{"formula": "BiCuO₂", "sg": "P2₁/m", "case": "bismuth vacancy defect, in the growth that favours it most", "xc": "ML-r2SCAN+rVV10 with HSE06 band edges", "remark": "further charges may be stable", "E_form (E_F at midgap) [eV]": 2.68}